Surrogate-model predictions

rhombohedral KDyS<sub>2</sub>(10-14) deposited on cubic CsF(110) by ML-estimated r2SCAN+rVV10 -> work per unit area to separate the interface into two free surfaces 0.5 J/m2
Cmcm ScGe2(010) on I-42d CuInTe2(110) by ML-estimated r2SCAN+rVV10 (remark: this method failed a lab check: work of separation) -> work per unit area to separate the interface into two free surfaces 1.2 J/m2
cubic TbHg(111) deposited on cubic YRh<sub>2</sub>(111) by ML-estimated r2SCAN+rVV10 -> work per unit area to separate the interface into two free surfaces 3.9 J/m2
tetragonal FePt(001) deposited on monoclinic AlWO<sub>4</sub>(20-1) by ML-estimated r2SCAN+rVV10 (remark: this method failed a lab check: work of separation) -> work per unit area to separate the interface into two free surfaces 1.4 J/m2
P6422 TaSi2(10-11) on Fm-3m Ir(100) by ML-estimated r2SCAN+rVV10 -> work per unit area to separate the interface into two free surfaces 5.2 J/m2
tetragonal TiAl(101) deposited on hexagonal Ru(0001) by ML-estimated r2SCAN+rVV10 -> work per unit area to separate the interface into two free surfaces 4.9 J/m2
orthorhombic ZrPtGe(101) deposited on orthorhombic Cr<sub>3</sub>C(011) by ML-estimated r2SCAN+rVV10 -> work per unit area to separate the interface into two free surfaces 4 J/m2
cubic HfIr<sub>3</sub>(111) deposited on cubic YPt<sub>3</sub>(111) by ML-estimated r2SCAN+rVV10 -> work per unit area to separate the interface into two free surfaces 5 J/m2